Properties predicted by machine learning for known or invented materials (not simulated directly)

monoclinic SrIn2GaF8 (space group P2/m) | ML-r2SCAN+U | me* 1.30 mₑ
hexagonal ScPd6In(10-10) surface (space group P6_3/mmc) | ML-r2SCAN+rVV10 | work function φ 4.61 eV